Rough figures, taken from calculations and perturbed at random

monoclinic hafnia, F dopant on an O site paired with H at an interstitial site / approximate hybrid DFT (HSE06) / (0/-2) CTL above the VBM 5.56 eV